However they are worded, all statements below give machine-learned estimates of the named method's results, not calculations or measurements. Some random noise has been added.

At the ML-HSE06 level, the complex binding energy (sum of the two neutral formation energies minus that of the neutral pair) for β-Si3N4 with the Nb interstitial sitting right next to the Nb interstitial is 1.8 eV.
At the ML-HSE06 level, the defect-defect binding energy for a single Ta interstitial directly beside O at a site normally held by Te in zinc-blende CdTe (remark: all defects neutral) is 2.8 eV.
Within ML-HSE06, the neutral binding energy (referenced to the two isolated neutral defects, positive if pairing is favoured) for the Sr-on-Zn substitution with an extra H atom between lattice sites as its nearest neighbour in wurtzite ZnO comes to 0.8 eV.
For the Sn-on-Zn substitution and Sn substituting for Zn in adjacent positions in the ZnS lattice, we find the ML-HSE06 pair dissociation energy (energy needed to split the neutral pair into isolated neutral defects) to be about 1.5 eV.
Our ML-HSE06 estimate of the neutral complex binding energy for β-Si3N4 with an extra Cr atom between lattice sites sitting right next to the Fe-on-Si substitution is about 5.2 eV.
